Predictions of a model fitted to DFT for materials that may not exist (not first-principles results)

Within ML-r²SCAN, amorphous Si66Y22La12 oxide (remark: a learned potential made the glass) is found to have an E_form of -3.21 eV/atom.
amorphous Ga48Y41Al11 oxynitride with 40% N was studied in ML-r²SCAN (remark: a learned potential made the glass), where its E_form equals -2.19 eV/atom.
Within ML-r2SCAN+D3, a-Si52S48 (at.%) (remark: a learned potential made the glass) is found to have an E_form of -0.40 eV/atom.
a-(SiO2)0.88(MgO)0.12 was studied in ML-r²SCAN (remark: a learned potential made the glass), where its E_form equals -2.91 eV/atom.
Within ML-r²SCAN, amorphous Si87Y13 oxide (remark: a learned potential made the glass) is found to have an E_form of -3.01 eV/atom.
Within ML-r²SCAN, a-Si0.87Mg0.13O1.407N0.309 (remark: a learned potential made the glass) is found to have an E_form of -2.51 eV/atom.
Within ML-r²SCAN, a-(MgO)0.549(SiO2)0.309(Al2O3)0.131(Y2O3)0.011 (remark: a learned potential made the glass) is found to have an E_form of -2.99 eV/atom.
Within ML-r²SCAN, a-Si0.64Al0.28Ti0.08O1.07N0.527 (remark: a learned potential made the glass) is found to have an E_form of -2.29 eV/atom.
a-Se50As30S20 was studied in ML-r2SCAN+D3 (remark: a learned potential made the glass), where its E_form equals 0.00 eV/atom.
a-Si0.58Y0.42O1.131N0.44 was studied in ML-r²SCAN (remark: a learned potential made the glass), where its E_form equals -2.74 eV/atom.
a-Si0.93Y0.07O1.045N0.614 was studied in ML-r²SCAN (remark: a learned potential made the glass), where its E_form equals -2.17 eV/atom.
amorphous Ga76Mg24 oxynitride with 17% N was studied in ML-r²SCAN (remark: a learned potential made the glass), where its E_form equals -2.06 eV/atom.